Rough figures, taken from calculations and perturbed at random

wurtzite GaN (P6₃mc, no. 186), pair made of F at an interstitial site and a Be dopant on a Ga site by approximate DFT-HSE06 (remark: Be_Ga–F_i can rearrange into a lower defect) => (0/1-) thermodynamic transition level above the valence band edge 1.45 eV
anatase TiO₂ (I4₁/amd, no. 141), pair made of H at an interstitial site and an O vacancy by approximate DFT-HSE06 (remark: the atom fills the vacancy) => E_bind (energy released on pairing) for neutral defects 0.68 eV
α-Al2O3 (R-3c), N on O's site next to N on O's site by approximate DFT-HSE06 => E_bind (energy released on pairing) for neutral defects 0.56 eV
monoclinic ZrO2 (P21/c), Cl on O's site next to interstitial H by approximate DFT-HSE06 => E_bind (energy released on pairing) for (Cl_O–Hᵢ)¹⁻ from Cl_O⁰ + Hᵢ¹⁻ 0.51 eV
4H-SiC (P6₃mc, no. 186), pair made of a F dopant on a C site and a C-on-Si antisite by approximate DFT-HSE06 => (2+/1+) thermodynamic transition level above the valence band edge 1.61 eV
bixbyite In2O3 (Ia-3), C on O's site next to interstitial H by approximate DFT-HSE06 => E_bind (energy released on pairing) for EF at the CBM 1.01 eV
α-quartz SiO₂ (P3₂21, no. 154), pair made of an O vacancy and a B dopant on a Si site by approximate DFT-HSE06 => E_bind (energy released on pairing) for EF at midgap 2.07 eV
2H-AlN, pair made of a Ti dopant on an Al site and a S dopant on a N site by approximate DFT-HSE06 => E_bind (energy released on pairing) for neutral defects 1.94 eV
monoclinic HfO₂, pair made of Li at an interstitial site and a Ca dopant on a Hf site by approximate DFT-HSE06 (remark: at or just beyond a band edge in HSE06) => (1-/2-) thermodynamic transition level above the valence band edge 6.19 eV
InGaZnO₄ (indium gallium zinc oxide) (P2/m, no. 10), pair made of a native O interstitial and a Si dopant on a Ga site, ordered alloy structure by approximate DFT-HSE06 => (2+/1+) thermodynamic transition level above the valence band edge 0.08 eV
zinc-blende ZnS (F-43m), Al on Zn's site next to Cl on S's site by approximate DFT-HSE06 (remark: Al_Zn–Cl_S(+2) is lower with its parts further apart) => E_bind (energy released on pairing) for EF at the VBM -0.87 eV
C (Fd-3m), In migration by the vacancy mechanism, diamond-cubic, on C's site, paired with a vacancy of C, charge +1 by approximate DFT-HSE06 (remark: At the highest saddle the closed shell isn't the lowest electronic state) => barrier to long-range migration in three dimensions 11.15 eV
ordered Hf₀.₅Zr₀.₅O₂ (Pc, no. 7), pair made of a Ta dopant on a Hf site and a C dopant on an O site, ordered alloy structure by approximate DFT-HSE06 => E_bind (energy released on pairing) for neutral defects 2.23 eV
diamond cubic Si, pair made of Na at an interstitial site and Au on a lattice site by approximate DFT-HSE06 => (0/1-) thermodynamic transition level above the valence band edge 0.68 eV
beta-Ga₂O₃ (C2/m, no. 12), pair made of an O vacancy and a S dopant on an O site by approximate DFT-HSE06 => E_bind (energy released on pairing) for neutral defects 0.45 eV
α-SnO (P4/nmm, no. 129), tin divacancy by approximate DFT-HSE06 (remark: the host may rearrange around v_Sn–v_Sn(-2)) => E_bind (energy released on pairing) for neutral defects -0.02 eV